Machine-learning estimates, not calculations

crystalline InGaZnO4, with Ga and Zn ordered in rows, complex of substitutional Nb on the Zn site and Re at a site normally held by Zn at nearest-neighbour separation by ML-predicted HSE06 => binding energy (attraction positive) for Nb_Zn(+1) + Re_Zn(+2) → Nb_Zn–Re_Zn(+3) -0.31 eV
m-ZrO2, nearest-neighbor pair of P substituting for O and Ba replacing a Zr atom by ML-HSE06 => energy gain upon Ba_Zr(-2) + P_O(+3) → Ba_Zr–P_O(+1) 2.41 eV
B3 AlAs, Be substituting for Al paired with a Li_Al substitution by estimated HSE06 => binding energy (positive if they attract) (Be_Al(-1) + Li_Al(-2) → Be_Al–Li_Al(-3)) -0.76 eV
C (Fd-3m), complex of Ni in place of one C atom and a C atom at an interstitial site by estimated HSE06 => binding energy (positive if they attract) (Ni_C(-1) + C_i(-1) → Ni_C–C_i(-2)) 4.14 eV
cubic CaF2, single Se atom replacing F directly beside a single Mo atom replacing Ca by ML-HSE06 => binding energy (attraction positive) for Mo_Ca(+2) + Se_F(+2) → Mo_Ca–Se_F(+4) -0.74 eV
rutile TiO2, Ba on the Ti sublattice and Ge substituting for Ti on neighbouring sites by ML-predicted HSE06 => binding energy of the +1 complex 0.35 eV
ceria (CeO2) (Fm-3m), Cl on O's site next to Sn on Ce's site by ML-predicted HSE06 => binding energy (positive if they attract) (Cl_O(+1) + Sn_Ce(0) → Cl_O–Sn_Ce(+1)) 0.78 eV
4H-SiC, Ni_C substitution beside B at a Si site by ML-HSE06 => binding energy (positive if they attract) (B_Si(-1) + Ni_C(0) → B_Si–Ni_C(-1)) 1.34 eV
wurtzite GaN, complex of the Cl_N substitutional defect and the Mn interstitial at nearest-neighbour separation by ML-predicted HSE06 => pair binding energy for a Fermi level at the conduction band's bottom 0.4 eV
HfZrO4 (Pc), Ga_O-Li_i pair, an ordered alloy by estimated HSE06 => reaction energy gain for Ga_O(-3) + Li_i(-1) → Ga_O–Li_i(-4) 0.48 eV
Si2N2O (Cmc21), As on N's site next to As on N's site by surrogate HSE06 => binding energy (attraction positive) for As_N(-2) + As_N(0) → As_N–As_N(-2) 0.71 eV
α-quartz SiO2, complex of a K interstitial and a Na atom at an interstitial site by surrogate HSE06 => reaction energy gain for K_i(-1) + Na_i(+1) → K_i–Na_i(0) 1.94 eV
A-type La2O3, single Mo atom replacing La as a nearest neighbour of the Te_O substitutional defect by ML-estimated HSE06 => binding energy (positive if they attract) (between neutral defects) 1.39 eV
zinc-blende ZnS, Zr on Zn's site next to interstitial Cu by ML-predicted HSE06 => energy gain upon Zr_Zn(0) + Cu_i(+1) → Zr_Zn–Cu_i(+1) 0.67 eV
bixbyite Y2O3, complex of zinc substituting for yttrium and interstitial nickel by ML-HSE06 => binding energy (positive if they attract) (Zn_Y(-3) + Ni_i(0) → Zn_Y–Ni_i(-3)) 1.17 eV
theta-Al2O3, Lu_Al-V_O complex by estimated HSE06 => binding energy (Fermi level at mid-gap) 0.62 eV
2H-WSe2, Al_W-Ta_W complex by surrogate HSE06 => binding energy (positive if they attract) (Fermi level at the conduction band's bottom) -1.38 eV
monoclinic Ga2O3, extra, interstitial O atom beside a Zn_Ga substitution by estimated HSE06 => binding energy of the pair in charge state +1 0.64 eV
monoclinic HfO2, nearest-neighbor pair of substitutional Sr on the Hf sublattice and a Be_Hf substitution by ML-HSE06 => binding energy (attraction positive) for Be_Hf(0) + Sr_Hf(-2) → Be_Hf–Sr_Hf(-2) 1.88 eV
Cu2O (Pn-3m), complex of lanthanum incorporated on the copper sublattice and the vanadium interstitial by surrogate HSE => binding energy of the complex for (La_Cu–vanadium_i) (q = +3) formed from La_Cu (q = +2) + vanadium_i (q = +1) (energy released on pairing) -0.76 eV
zinc-blende InP (F-43m), Be substituting for In immediately neighbouring interstitial K by estimated HSE06 => binding energy (attraction positive) for Be_In(-1) + K_i(+1) → Be_In–K_i(0) 0.45 eV
β-Si3N4, complex of rhenium on the silicon site and selenium replacing a nitrogen atom by surrogate HSE06 => stabilization energy of the pair in Re_Si(0) + Se_N(+1) → Re_Si–Se_N(+1) 0.62 eV
zircon, ZrSiO4, tungsten substituting for zirconium beside oxygen substituting for zirconium by estimated HSE06 => charge-conserving binding energy for O_Zr(+1) + W_Zr(+2) → O_Zr–W_Zr(+3) -0.21 eV
wurtzite ZnO (P63mc), K_Zn-V_O pair by ML-predicted HSE06 => binding energy for E_F pinned at the conduction band's bottom 0.76 eV
zinc-blende GaAs, Ba_Ga-Ge_Ga complex by ML-predicted HSE06 => binding energy associated with Ba_Ga(-1) + Ge_Ga(+1) → Ba_Ga–Ge_Ga(0) 0.4 eV
bixbyite In2O3 (Ia-3), Si_In-Cu_i pair by ML-estimated HSE06 => binding energy (positive if they attract) (Si_In(+1) + Cu_i(+1) → Si_In–Cu_i(+2)) 0.36 eV
wurtzite AlN, manganese substituting for aluminum paired with a nitrogen atom at an interstitial site by ML-HSE06 => complex binding energy with E_F at the valence band's top -0.98 eV
hafnon (HfSiO4), complex of an iron atom occupying a hafnium site and a Ge_Hf substitution by ML-HSE06 => binding energy (positive if they attract) (Fermi level at mid-gap) 0.06 eV
Ge, defect pair of a substitutional La atom and a substitutional vanadium atom by ML-estimated HSE06 => binding energy (positive if they attract) (Fermi level at mid-gap) 0.87 eV
diamond cubic Si (Fd-3m), nearest-neighbour pair of Pt on the Si sublattice and one Si atom in an interstitial position by ML-predicted HSE06 => binding energy for E_F pinned at the conduction band's bottom 2.38 eV
cubic Sc2O3 (Ia-3), one Li atom in place of a host Sc atom and substitutional In on the Sc site on neighbouring sites by ML-predicted HSE06 => binding energy with the Fermi level at the conduction band's bottom -0.44 eV
SiGe, ordered as zinc blende (the real alloy is random), N_Si substitutional defect and Ga substituting for Ge on neighbouring sites by estimated HSE06 => binding energy, neutral complex from neutral partners 1.34 eV